Machine-learning estimates, not calculations

ML-estimated r2SCAN+rVV10 predicts that the interface between Ru (0001) and Mo-ended Mo<sub>3</sub>Si (110) (remark: this method has passed no lab check, and failed one on pairs that react) has an interfacial work of separation of 5.22 J/m^2.
ML-estimated r2SCAN+rVV10 gives a film of MoS<sub>2</sub> (0001) [R3m] on Ge (100) [Fd-3m] an interfacial work of separation of 0.44 J/m^2.
ML-estimated r2SCAN+rVV10 gives a film of KErS<sub>2</sub> (0001) [R-3m] on SnF<sub>4</sub> (001) [I4/mmm] an interfacial work of separation of 0.34 J/m^2.
ML-estimated r2SCAN+rVV10 gives a film of Mo (100) [Im-3m] on NaH (100) [Fm-3m] (remark: this method failed a lab check: work of separation) an interfacial work of separation of 1.24 J/m^2.
ML-estimated r2SCAN+rVV10 predicts that a film of Ag (100) [Fm-3m] on HoTl (111) [Pm-3m] has an interfacial work of separation of 1.87 J/m^2.
ML-estimated r2SCAN+rVV10 gives a film of CuAu (101) [P4/mmm] on TmNiSb (100) [F-43m] (remark: this method failed a lab check: work of separation) an interfacial work of separation of 2.29 J/m^2.
ML-estimated r2SCAN+rVV10 predicts that a film of ThNi<sub>2</sub> (0001) [P6/mmm] on InN (0001)A [P6<sub>3</sub>mc] (remark: this method failed a lab check: work of separation) has an interfacial work of separation of 3.34 J/m^2.
ML-estimated r2SCAN+rVV10 predicts that Im-3m W(100) on Fm-3m Ir2P(100) has an interfacial work of separation of 6.42 J/m^2.
ML-estimated r2SCAN+rVV10 gives a film of Ru<sub>5</sub>Si<sub>3</sub> (110) [Pbam] on HfIr<sub>3</sub> (100) [Pm-3m] an interfacial work of separation of 5 J/m^2.
ML-estimated r2SCAN+rVV10 gives Fm-3m SrSe(100) on P213 RuSi(100) an interfacial work of separation of 1.02 J/m^2.
ML-estimated r2SCAN+rVV10 predicts that a film of FePd (001) [P4/mmm] on PdTe (10-10) [P6<sub>3</sub>/mmc] has an interfacial work of separation of 2.62 J/m^2.
ML-estimated r2SCAN+rVV10 gives a film of FeSe<sub>2</sub> (001) [Pnnm] on KPrS<sub>2</sub> (10-14) [R-3m] an interfacial work of separation of 0.6 J/m^2.
ML-estimated r2SCAN+rVV10 predicts that a film of InP (110) [F-43m] on CsO (010) [Immm] has an interfacial work of separation of 0.45 J/m^2.
ML-estimated r2SCAN+rVV10 predicts that a film of MgTe<sub>2</sub>O<sub>5</sub> (010) [Pbcn] on CaMg<sub>2</sub>Bi<sub>2</sub> (10-11) [P-3m1] has an interfacial work of separation of 0.77 J/m^2.
ML-estimated r2SCAN+rVV10 predicts that a film of Fe<sub>2</sub>B (211) [I4/mcm] on Er (10-10) [P6<sub>3</sub>/mmc] has an interfacial work of separation of 3.65 J/m^2.
ML-estimated r2SCAN+rVV10 predicts that a film of Ag (100) [Fm-3m] on SnO<sub>2</sub> (101) [P4<sub>2</sub>/mnm] (remark: this method failed a lab check: work of separation) has an interfacial work of separation of 1.31 J/m^2.
ML-estimated r2SCAN+rVV10 predicts that a film of Cu<sub>2</sub>ZnSiTe<sub>4</sub> (110) [I-42m] on PtAs<sub>2</sub> (110) [Pa-3] has an interfacial work of separation of 0.96 J/m^2.
ML-estimated r2SCAN+rVV10 predicts that a film of NdPdBi (100) [F-43m] on Li<sub>2</sub>Te (110) [Fm-3m] has an interfacial work of separation of 0.66 J/m^2.
ML-estimated r2SCAN+rVV10 predicts that a film of Pd<sub>3</sub>Te<sub>2</sub> (010) [Cmcm] on Nb<sub>5</sub>Se<sub>4</sub> (110) [I4/m] has an interfacial work of separation of 1.44 J/m^2.
ML-estimated r2SCAN+rVV10 gives a film of MgS (100) [Fm-3m] on ZrO<sub>2</sub> (110) [P2<sub>1</sub>/c] an interfacial work of separation of 1.38 J/m^2.
ML-estimated r2SCAN+rVV10 gives a film of TiAl (110) [P4/mmm] on LaZn<sub>5</sub> (10-10) [P6/mmm] an interfacial work of separation of 2.8 J/m^2.
ML-estimated r2SCAN+rVV10 predicts that a film of TaSi<sub>2</sub> (0001) [P6<sub>4</sub>22] on PtSe<sub>2</sub> (0001) [P-3m1] has an interfacial work of separation of 1.1 J/m^2.
ML-estimated r2SCAN+rVV10 gives a film of CdTe (100) [F-43m] on MgWO<sub>4</sub> (11-1) [P2/c] an interfacial work of separation of 0.36 J/m^2.
ML-estimated r2SCAN+rVV10 gives a film of Sb<sub>2</sub>Te (0001) [P-3m1] on Hf<sub>5</sub>Te<sub>4</sub> (110) [I4/m] an interfacial work of separation of 0.57 J/m^2.